Machine-learning estimates, not calculations

{"formula": "ZnO", "sg": "P63mc", "case": "Ba migration by the vacancy mechanism, wurtzite, on Zn's site, paired with a vacancy of Zn, charge -2", "xc": "estimated r²SCAN", "migration barrier [eV]": 1.82}
{"formula": "diamond-cubic C", "case": "vacancy-assisted diffusion of substitutional Cu on C sites, q = +1", "xc": "ML-estimated r²SCAN", "migration barrier [eV]": 6.79}
{"formula": "HfO2", "sg": "Pca21", "case": "C on Hf's site next to I on O's site", "xc": "surrogate HSE06", "pair binding energy (Fermi level at the conduction band minimum, > 0 is attractive) [eV]": 2.64}
{"formula": "2H-WSe2", "sg": "P63/mmc", "case": "Be on W's site next to Ta on W's site", "xc": "ML-predicted HSE06", "pair binding energy ((Be_W–Ta_W)^{-3} from Be_W^{-2} + Ta_W^{-1}, > 0 is attractive) [eV]": -0.83}
{"formula": "tetragonal SnO", "case": "diffusion of interstitial Fe, q = +1", "xc": "ML-r²SCAN", "migration barrier [eV]": 0.48}
{"formula": "MgO", "case": "Mg-site In next to Mg-site Cd (InMg–CdMg)", "xc": "surrogate HSE06", "pair binding energy ((Cd_Mg–In_Mg)^{-1} from Cd_Mg^{-1} + In_Mg^{0}, > 0 is attractive) [eV]": 0.3}
{"formula": "zircon-type HfSiO4", "case": "vacancy-assisted diffusion of substitutional Se on O sites, q = +2", "xc": "ML-r²SCAN", "migration barrier [eV]": 2.74}
{"formula": "beta-Ga2O3", "case": "Ga-site Zn next to Ga-site Sb (ZnGa–SbGa)", "xc": "ML-predicted HSE06", "pair binding energy ((Sb_Ga–Zn_Ga)^{+2} from Sb_Ga^{+2} + Zn_Ga^{0}, > 0 is attractive) [eV]": 0.26}
{"formula": "GaN", "case": "Ga-site Y next to Ga-site Be (YGa–BeGa)", "xc": "ML-HSE06", "remark": "shallow levels aren't counted", "trap level E_t − E_v (-1/0) [eV]": 0.57}
{"formula": "rhombohedral AlLaO3", "sg": "R-3c", "case": "La-site Y next to La-site Si (YLa–SiLa)", "xc": "ML-estimated HSE06", "remark": "shallow levels aren't counted", "trap level E_t − E_v (+1/+2) [eV]": 0.21}
{"formula": "monoclinic ZrO2", "sg": "P21/c", "case": "Mg on Zr's site next to O on Zr's site", "xc": "ML-predicted HSE06", "pair binding energy (Fermi level at the host's own trapped hole's level, > 0 is attractive) [eV]": 0.62}
{"formula": "β-Si3N4", "case": "interstitial Be atom next to N-site O (Be_i–O_N)", "xc": "ML-estimated HSE06", "pair binding energy ((O_N–Be_i)^{-1} from O_N^{-1} + Be_i^{0}, > 0 is attractive) [eV]": 1.81}
{"formula": "GaP", "case": "interstitial Li atom next to P-site F (Li_i–F_P)", "xc": "ML-estimated HSE06", "remark": "shallow levels aren't counted", "trap level E_t − E_v (-1/+1) [eV]": 1.45}
{"formula": "3C-SiC", "sg": "F-43m", "case": "interstitial F atom next to Si-site F (F_i–F_Si)", "xc": "ML-HSE06", "pair binding energy ((F_Si–F_i)^{+2} from F_Si^{+1} + F_i^{+1}, > 0 is attractive) [eV]": 3.97}
{"formula": "CdTe", "case": "diffusion of interstitial Ca, q = +2", "xc": "ML-predicted r²SCAN", "migration barrier [eV]": 0.92}
{"formula": "cubic BAs", "sg": "F-43m", "case": "Sn on B's site next to interstitial Cu", "xc": "estimated HSE06", "pair binding energy (neutral defects, > 0 is attractive) [eV]": 0.88}